Learned estimates of DFT results (not simulated directly)

Calculations on the (130) surface of PtMg3 (Cmcm) with ML-r2SCAN meta-GGA yield an E_vac − E_F of 3.69 eV.

Calculations on a RhBi/Ge(100) Schottky contact with ML-r2SCAN meta-GGA yield a specific interfacial energy of 0.25 J/m².